Properties predicted by machine learning for known or invented materials

We ran ML-r2SCAN on trigonal Bi1 Hg5 Li3 [P3m1] and found that its shear modulus is 8.2 GPa.

When NaLaMgWO6 [P21] is calculated with ML-r2SCAN, the shear modulus is 75 GPa.

When cubic Au8 Bi7 Pt49 Sn3 [Fm-3m] is calculated with ML-r2SCAN, the shear modulus is 41.2 GPa.

When tetragonal Bi1 Ce1 La1 [I4/mmm] is calculated with ML-r2SCAN+rVV10, the shear modulus is 27.9 GPa.

When orthorhombic Au1 Pt3 Y4 [Pmm2] is calculated with ML-r2SCAN, the shear modulus is 31.9 GPa.

When trigonal Ag2 Cr2 F12 Mg1 Zn1 [P-31c] is calculated with ML-r2SCAN+U, the shear modulus is 17.4 GPa.

We ran ML-r2SCAN+U on trigonal Mn1 Ni1 O6 Te1 [P-31c] and found that its shear modulus is 89 GPa.

When tetragonal Ca1 Cd1 [I4/mmm] is calculated with ML-r2SCAN+rVV10, the shear modulus is 19.9 GPa.

We ran ML-r2SCAN on cubic Ba1 O6 Ra2 W1 [Fm-3m] and found that its shear modulus is 36.1 GPa.

When tetragonal Al2 As1 La2 O2 Se1 [P4mm] is calculated with ML-r2SCAN, the shear modulus is 42.6 GPa.

When tetragonal Au16 In21 La8 Rh3 [P4/m] is calculated with ML-r2SCAN, the shear modulus is 30.4 GPa.

We ran ML-r2SCAN+rVV10 on orthorhombic B1 N2 Sb1 Sr3 [Pnma] and found that its shear modulus is 28.0 GPa.